## Nb4Al2Cu3Pd2 [Fdd2]
ML-r2SCAN results
width of the hyperbolic region: 0.000 eV

## NiGa2Ru [I-4m2]
ML-r2SCAN results
interband imaginary permittivity ε″ at 2 eV: 19.7

## LiAuF4 [C2/c], point defect Sr_Li, under the most favorable growth conditions for the defect
ML-r2SCAN with HSE06 band edges results
remark: further charges may be stable
E_f(q = +2, EF = E_VBM): -0.72 eV

## Pa3SnH16Cl3 [P2_1]
ML-r2SCAN with spin–orbit coupling results
k-linear conduction-band spin-splitting coefficient: 0.2210 eV Å

## TiCr2Mn [F-43m]
ML-r2SCAN results
Curie–Weiss θ: -2560 K

## C28H26N2O4Nb [C2]
ML-r2SCAN with spin–orbit coupling results
valence-band spin splitting: 0.05 meV

## NbMn2H6SCl5 [P2_1/c]
ML-r2SCAN+rVV10 results
electron density-of-states effective mass: 9.9 m0

## junction between InGaAs (93.75% In) and In0.625Al0.375As0.6875Sb0.3125, coherently strained to (001)-oriented AlAs0.8125P0.1875
ML-HSE06 with spin–orbit coupling results
predicted energy gap of In0.625Al0.375As0.6875Sb0.3125: 0.71 eV